Machine-learning estimates, not calculations

formula	method	work of separation [J/m^2]
Pnnm Pd2B(110) on Pm-3m VTc(110)	surrogate r2SCAN+rVV10	3.69
cubic HoTl(110) on L12 VIr₃(111)	surrogate r2SCAN+rVV10	3.55